| compound | symmetry | method | result |
|---|---|---|---|
| TaInTe4 | #187 | ML-HSE06 | predicted energy band gap 0.00 eV |
| HfZr2Ni2Pd2Ga4 | Pm | ML-r2SCAN | bulk modulus B0 148 GPa |